Estimated by a model fitted to DFT

monoclinic HfO2 [P21/c], F_O-La_Hf complex
functional: surrogate HSE06
remark: shallow levels aren't counted
transition level below conduction band (+2/+1): 5.49 eV